Task: estimate the ML-DFT-r2SCAN result for Mg₂TaNiPo₂Ru (P2₁).
Answer: estimated bandgap energy 0.00 eV

Task: estimate the ML-r2SCAN+rVV10 result for C8H7ClN2 (C2/c).
Answer: m_h* 6.1 m_e